Machine-learning estimates, not calculations

Pm-3m Ni3Si (111)/P-6m2 MoP (10-11)
functional: ML-predicted r2SCAN+rVV10
separation work: 4.04 J m-2